Estimated by a model fitted to DFT

## Mg1 O1, Zr_Mg-Hf_Mg
ML-estimated HSE06 results
remark: shallow levels aren't counted
E(0/+) - E_VBM: 5.69 eV

## tetragonal SrTiO3 [I4/mcm], Zr_Sr-La_Sr
surrogate HSE06 results
remark: shallow levels aren't counted
E(+/2+) - E_VBM: 3.31 eV

## corundum (Al2O3), Li_i-Cl_O
ML-estimated HSE06 results
remark: shallow levels aren't counted
E(0/2+) - E_VBM: 6.92 eV

## sinoite (Si2N2O), Fe_Si-B_Si
ML-estimated HSE06 results
remark: shallow levels aren't counted
E(2-/-) - E_VBM: 2.09 eV